- film of CaAl$_2$ on α-Ga$_2$O$_3$(11$\bar{2}$0): ML-DFT (r2SCAN) interfacial energy per unit area (γ$_{int}$) -4.52 J/m2
- VPt3 on InAs(001): ML-DFT (r2SCAN) interfacial energy per unit area (γ$_{int}$) 0.64 J/m2
- Ni3Si on BAs(110): ML-DFT (r2SCAN) interfacial energy per unit area (γ$_{int}$) 1.53 J/m2
- film of NiP on InAlP$_2$(001): ML-DFT (r2SCAN) interfacial energy per unit area (γ$_{int}$) 1.12 J/m2
- film of YS on c-BN(001): ML-DFT (r2SCAN) interfacial energy per unit area (γ$_{int}$) 3.20 J/m2
- film of V$_3$Ir on AlGaAs$_2$(001): ML-DFT (r2SCAN) interfacial energy per unit area (γ$_{int}$) 1.32 J/m2
- MgAg on 6H-SiC(0001): ML-DFT (r2SCAN) interfacial energy per unit area (γ$_{int}$) 1.84 J/m2
- film of LaPd$_3$ on SiGe(001): ML-DFT (r2SCAN) interfacial energy per unit area (γ$_{int}$) -0.17 J/m2
- film of LaSn$_3$ on CdS(10$\bar{1}$0): ML-DFT (r2SCAN) interfacial energy per unit area (γ$_{int}$) -0.64 J/m2
- YAg on CdS(10-10): ML-DFT (r2SCAN) interfacial energy per unit area (γ$_{int}$) -2.35 J/m2
- film of Tm on ZnS(110): ML-DFT (r2SCAN) interfacial energy per unit area (γ$_{int}$) -4.27 J/m2
- GdB2 on GaAs(110): ML-DFT (r2SCAN) interfacial energy per unit area (γ$_{int}$) 0.07 J/m2
- MoB on Ge(111): ML-DFT (r2SCAN) interfacial energy per unit area (γ$_{int}$) 1.71 J/m2
- film of Y on CdZnTe$_2$(110): ML-DFT (r2SCAN) interfacial energy per unit area (γ$_{int}$) -2.14 J/m2
- film of Nb on SiGe(110): ML-DFT (r2SCAN) interfacial energy per unit area (γ$_{int}$) 0.08 J/m2
- film of Sc$_2$Pt on CdTe(110): ML-DFT (r2SCAN) interfacial energy per unit area (γ$_{int}$) -0.19 J/m2
- Ta2AlC on GaP(001): ML-DFT (r2SCAN) interfacial energy per unit area (γ$_{int}$) 0.56 J/m2
- film of Cr$_2$AlC on SiGe(110): ML-DFT (r2SCAN) interfacial energy per unit area (γ$_{int}$) 1.10 J/m2
- MoNi4 on GaP(110): ML-DFT (r2SCAN) interfacial energy per unit area (γ$_{int}$) 0.45 J/m2
- film of ErPt$_2$ on α-Ga$_2$O$_3$(0001): ML-DFT (r2SCAN) interfacial energy per unit area (γ$_{int}$) -1.62 J/m2
- film of YB$_{12}$ on Si(111), with Zr segregated at the interface: ML-DFT (r2SCAN) interfacial energy per unit area (γ$_{int}$) 0.71 J/m2
- HfGa3 on CdSe(0001): ML-DFT (r2SCAN) interfacial energy per unit area (γ$_{int}$) 0.43 J/m2
- film of NbCrN on ZnO(10$\bar{1}$0): ML-DFT (r2SCAN) interfacial energy per unit area (γ$_{int}$) -1.13 J/m2
- film of CuAl on Ga$_2$AsP(110): ML-DFT (r2SCAN) interfacial energy per unit area (γ$_{int}$) 1.08 J/m2